Formula	Symmetry	Case	Theory	Remark	Result
amorphous S-Ge (8 at.% Ge, balance S)	-	-	an ML model of a learned potential	-	mass per unit volume 2.09 g/cm3
two-layer AlO(OH)	-	-	ML-r2SCAN+rVV10	this method failed a lab check	work of separation W_sep 0.931 J/m^2
YAgTe2	#113	N replacing Te, in the growth regime where the defect forms most readily	ML-r2SCAN+rVV10 with HSE06 band edges	further charges may be stable	midgap formation energy 1.78 eV
RuP3	#2	Cl interstitial defect, in the growth regime where the defect forms most readily	ML-r2SCAN with HSE06 band edges	further charges may be stable	midgap formation energy 3.73 eV
single-layer MoTe2 covered by a-Zr0.9Ta0.1O2.05	-	-	ML-r2SCAN with hybrid band edges	a learned potential made the glass; this method failed a lab check	conduction-edge offset (insulator relative to the semiconductor) 1.20 eV
RhPd2AgZn4	#166	-	ML-r²SCAN	-	bulk elastic modulus 152 GPa
amorphous Si16.8Y13.1Al7.5O58.9N3.8	-	-	ML-r²SCAN	a learned potential made the glass	formation energy per atom -3.16 eV per atom
crystalline RuC/a-ZrO2 interface	-	-	ML-r²SCAN	a learned potential made the glass; this method failed a lab check	effective work function 4.27 eV